Estimates, from a fitted model

For each compound: ML-estimated band gap [eV]; ML-estimated volume per atom [Å^3]; ML-estimated ε_0; ML-estimated Debye temperature [kelvin]
K2TePtO6 = 2.29 14.34 9.0 314
Rb2Yb5PSe3S8 = 1.82 24.9 11.5 207
ZnSc1.98Y0.02Se4 = 1.38 23.6 14.9 266
BaNa4(PrO3)2 = 4.23 15.95 16.9 370
MnAl2TeO7 = 3.36 10.71 10.4 588
CsInPb2Se6 = 1.48 31.6 18.7 139
Co4CCl6O = 3.32 20.3 5.7 215
Na0.92Rb0.08LiS (P4/nmm) = 4.00 18.58 8.8 415
Ca3In2O6 = 3.76 13.96 16.7 406
Ta4GaSn2P2Se14 = 1.05 24.1 36.7 204
Pr(SmS2)3 = 2.14 23.4 19.9 286
La3LuH12 = 1.97 10.72 22.0 392
Cs1.2Rb0.8MgGe3Se8 = 2.20 30.5 9.1 163
Ba6Gd3In5HgTe19 = 1.26 35.4 15.5 156
CsGeAuSe3 = 1.92 31.0 9.7 126
Ce0.82La0.18O1.875 = 3.22 13.89 23.7 440
EuCu8GeS7 = 1.58 17.15 12.4 268
TlI0.05Cl0.95 = 3.23 29.9 37.8 134
LaSiBiO5 = 3.86 13.91 26.6 372
Sn0.92Co0.08O2 (P42/mnm) = 3.51 11.67 12.9 547
Be0.04Cd0.96Ag2GeTe4 = 0.77 30.9 12.5 163
SiAgBiSe4 = 1.25 25.3 29.8 176
FeB5O8(OH)2 = 3.27 8.68 7.4 704
KPbAsSe4 = 1.50 29.5 19.2 143